Machine-learning estimates, not calculations

- 4H-SiC, complex of fluorine substituting for carbon and oxygen in place of one carbon atom: ML-estimated HSE06 (remark: shallow levels aren't counted) ε(+2/+1) above the valence band maximum 1.56 eV
- MgO (Fm-3m), arsenic replacing an oxygen atom next to substitutional zinc on the magnesium sublattice: surrogate HSE06 pair binding energy at total charge +4 0.77 eV
- beta-Si3N4 (P63/m), one Ti atom in place of a host Si atom next to one Mn atom in an interstitial position: ML-HSE06 (remark: shallow levels aren't counted) (0/-1) level measured from the valence band maximum 3.77 eV
- α-quartz SiO2, missing O atom paired with an extra, interstitial K atom: estimated HSE06 binding energy, neutral complex from neutral partners 1.57 eV
- GaN, mobile interstitial Ta with charge +4, wurtzite: ML-r2SCAN energy barrier for diffusion (excluding formation) 1.65 eV
- B4 ZnO, Zr-on-Zn substitution adjacent to Cl occupying one O site: estimated HSE06 binding energy (positive if they attract) (Fermi level at the conduction band's bottom) -1.27 eV
- rhombohedral YOF, Br interstitial [-1]: surrogate HSE06 energy barrier for diffusion (excluding formation) 1.25 eV
- baddeleyite-type HfO2, one Be atom in place of a host Hf atom and Mn substituting for Hf side by side: estimated HSE06 binding energy (positive if they attract) (Fermi level at the conduction band's bottom) -0.87 eV
- rhombohedral LaAlO3, -3 state of N_i: ML-estimated HSE06 hopping barrier for long-range diffusion 1.66 eV
- Cu2O (Pn-3m), complex of Ga on the Cu site and a Cu atom at an interstitial site: ML-estimated HSE06 energy gain upon Ga_Cu(+1) + Cu_i(+1) → Ga_Cu–Cu_i(+2) -0.29 eV
- rutile GeO2 (P42/mnm), zinc atom occupying a germanium site beside an aluminum atom occupying a germanium site: surrogate HSE06 (remark: shallow levels aren't counted) depth of the -2/-3 level below the CBM 1.91 eV
- crystalline InGaZnO4, with Ga and Zn ordered in rows, complex of Ba replacing a Ga atom and F on the O site: ML-HSE06 binding energy of the 0 complex 0.95 eV
- wurtzite AlN, one Sc atom in place of a host Al atom with Sn substituting for Al as its nearest neighbour: surrogate HSE06 charge-neutral pair binding energy 0.22 eV
- rutile SnO2, C_O-Mn_i complex: ML-HSE06 association energy for C_O(+2) + Mn_i(+1) → C_O–Mn_i(+3) 0.58 eV
- monoclinic ZrO2 (P21/c), Si-on-Zr substitution adjacent to a single S atom replacing O: surrogate HSE06 (remark: shallow levels aren't counted) +8/+6 level, VBM-referenced 0.24 eV
- HfZrO4 (Pc), nearest-neighbour configuration of Te occupying one O site and one Na atom in place of a host Zr atom, an ordered alloy: ML-estimated HSE06 binding energy (positive if they attract) (Na_Zr(-1) + Te_O(+4) → Na_Zr–Te_O(+3)) 4.06 eV
- hexagonal La2O3, O monovacancy adjacent to C at an interstitial site: estimated HSE06 pair binding energy for a Fermi level at the conduction band's bottom 0.39 eV
- β-Ga2O3, Sn on Ga's site next to interstitial F: ML-predicted HSE06 binding energy (positive if they attract) (Fermi level at the host's own trapped hole's level) -0.31 eV
- silicon, vacancy-mediated Lu_Si (V_Si partner), q = -1: surrogate r2SCAN migration energy 2.52 eV
- CuAu-I ordered InGaAs2, Na on Ga's site next to a vacancy of As, an ordered alloy: ML-predicted HSE06 binding energy (positive if they attract) (Na_Ga(0) + v_As(+1) → Na_Ga–v_As(+1)) 1.33 eV
- zinc-blende GaSb, P interstitial [0]: surrogate r2SCAN diffusion barrier 0.53 eV
- InP, Al atom at an interstitial site [+1], zinc-blende: estimated HSE06 migration energy 1.2 eV
- fluorite CaF2, S interstitial carrying total charge -2: ML-predicted HSE06 migration barrier 1.14 eV
- zircon-type HfSiO4, rhenium at a silicon site beside iron replacing a hafnium atom: ML-predicted HSE06 binding energy with the Fermi level at mid-gap 0.83 eV
- θ-Al2O3, substitutional S on the O sublattice diffusing with a O vacancy with charge -2: surrogate HSE06 migration energy 4.71 eV
- hexagonal BN, 1NN complex of a vacant N site with F occupying one N site: ML-estimated HSE06 binding energy (positive if they attract) (F_N(0) + v_N(0) → F_N–v_N(0)) 1.25 eV
- bixbyite Sc2O3, C_i with charge +2: estimated r2SCAN migration enthalpy 1.87 eV
- diamond (C), Bi on C's site next to interstitial C: surrogate HSE06 energy released by the reaction Bi_C(-1) + C_i(-1) → Bi_C–C_i(-2) 2.92 eV
- zinc-blende BAs, Cl_As-K_B complex: ML-HSE06 binding energy associated with Cl_As(+2) + K_B(0) → Cl_As–K_B(+2) 1.68 eV
- cubic Y2O3, I-on-O substitution and the Be interstitial on neighbouring sites: ML-HSE06 (remark: shallow levels aren't counted) depth of the +1/-1 level below the CBM 0.83 eV
- wurtzite BeO (P63mc), nearest-neighbour pair of one Li atom in place of a host Be atom and Fe at an interstitial site: surrogate HSE06 reaction energy gain for Li_Be(-1) + Fe_i(-2) → Li_Be–Fe_i(-3) -0.7 eV
- Si2N2O (Cmc21), Si on N's site next to Ti on Si's site: surrogate HSE06 reaction energy gain for Si_N(+2) + Ti_Si(0) + h⁺ → Si_N–Ti_Si(+3) 2.62 eV